Neural-network predictions (not simulated directly)

* amorphous Ga32Ge29Se39: ML-r2SCAN with HSE06's shift (remark: a learned potential made the glass; this method failed a lab check) estimated Tauc gap 0.96 eV
* Sc2S3(001)/K2MgH4(001) heterostructure: ML-r2SCAN+rVV10 with HSE06 band edges valence offset (film less substrate) 0.42 eV